Estimated by a model fitted to DFT

Calculations on Ag (100) on Ni<sub>3</sub>P (110) with ML-r2SCAN+rVV10 yield a work of separation of 2.1 J/m².